Estimates from a network trained on simulations (not calculations)

crystal, theory, ionization potential [eV]
double perovskite Ba2MgUO6(111), ML-r2SCAN+U, 4.26